Approximate values from a learned model for real and hypothetical materials (not simulated directly)

amorphous 35.1Al2O3–39.2SiO2–25.7HfO2 (mol%); ML-r²SCAN with HSE06's shift (remark: a learned potential made the glass; this method failed a lab check); predicted Tauc gap 6.1 eV
Hf (P63/mmc), dilute Zr impurity; ML-DFT-r2SCAN; heat of solution from its element 0.1 eV
amorphous SiO2–HfO2 dielectric stack incorporating a layer of B–V–O with cation fractions of 75% B and 25% V; ML-DFT-r2SCAN (remark: a learned potential made the glass; this method failed a lab check; the HfO2 is largely crystalline); threshold shift -0.16 V
amorphous Sn61In19Si20 oxide; ML-r²SCAN+rVV10 (remark: a learned potential made the glass); density 5.8 g/cm³
Ba3Ni(CN)3 (P63/m); ML-DFT-r2SCAN; mean linear thermal expansion at 300 K 12 ppm/K
Cu3Sn2O5 (P1), (010) surface; ML-r²SCAN+rVV10; surface energy 0.8 J/m2
O9Se2V2 (P21/c), silicon at the vanadium position; ML-DD-RSH-CAM (remark: further charges may be stable); transition level above valence band (0/-1) 2.4 eV
CuZn(110)/rutile-type MgF2(100) interface; ML-r²SCAN+rVV10 (remark: this method failed a lab check); work of separation 0.3 J/m²
Ge3Hf5 (P63/mcm), neutral hafnium-site vacancy, under hafnium-rich conditions; ML-DFT-r2SCAN; formation energy 2.0 eV
β-Al1.5In0.25Ga0.25O3/β-AlGaO3 on β-Al0.75In0.25GaO3(001); an ML model of a dielectric-dependent hybrid with spin–orbit coupling (remark: this method failed a lab check); electron barrier from the first layer into the second 0.0 eV
La3O6Sc (R-3), oxygen-site vacancy; ML-DFT-HSE06 (remark: further charges may be stable); transition level above valence band (+1/0) 4.3 eV
La-doped Ta at 750 K; ML-DFT-r2SCAN; free energy of segregation to grain boundaries -1.3 eV
AgBr2I (C2/m); ML-r²SCAN+rVV10; predicted band gap 0.7 eV
CoF6In (Fm-3m); ML-DFT-r2SCAN; predicted band gap 1.6 eV
CuAl2 on InAlP2(110); ML-DFT-r2SCAN; interface energy 0.8 J/m²
NaSr3BiO6 (R-3c), temperature: 300; ML-DFT-r2SCAN; mean lattice thermal conductivity with one isotope of each element at 300 K by the Boltzmann equation in r2SCAN 4 W/(m K)
AmO5Te (10-1) surface (P-1), from the bulk band edges; ML-DFT-r2SCAN; ionization energy 6.9 eV
Ir(111)/V-terminated 211 MAX-type V2AlC(0001) interface; ML-r²SCAN+rVV10 (remark: this method failed a lab check); work of separation 6.5 J/m²
W(110)/rock salt-type LiF(001) interface; ML-r²SCAN+rVV10 with HSE06 band edges; electron barrier 6.0 eV
TlSn2BiSe4 (R-3m); ML-HSE06+D3; formation energy -0.4 eV/atom
R32 Ni3Se2(10-11) on Pbcn AlTaO4(010); ML-r²SCAN+rVV10 with HSE06 band edges (remark: this method failed a lab check); electron barrier 2.0 eV
MgO3Si (Pbca); ML-DFT-r2SCAN; mean electron effective mass 0.4 m_e
LaSn3/α-Ga2O3(0001) Schottky junction; ML-DFT-r2SCAN; interface energy -1.3 J/m²
Na2NiO12Si5 (P2/c), oxygen-site vacancy; ML-DFT-HSE06 (remark: further charges may be stable); transition level above valence band (0/-1) 5.2 eV